Estimates from a network trained on simulations for real and hypothetical materials (not simulated directly):

Compound & Method & Remark & Formation energy [eV/atom] \\
\hline
Al2O3–Ta2O5–SiO2–TiO2 glass (39.8 mol% Al2O3, 29.7 mol% Ta2O5, 18.6 mol% SiO2, 11.9 mol% TiO2) & ML-r²SCAN & a learned potential made the glass & -3.02 \\
Ge0.68Al0.32O1.18N0.44 glass & ML-r²SCAN & a learned potential made the glass & -1.94 \\
Ge15As16Sb13S46O10 glass (at.%) & ML-r2SCAN+D3 & a learned potential made the glass & -0.31 \\
SiO2–Ta2O5 glass (86.4 mol% SiO2, 13.6 mol% Ta2O5) & ML-r²SCAN & a learned potential made the glass & -2.93 \\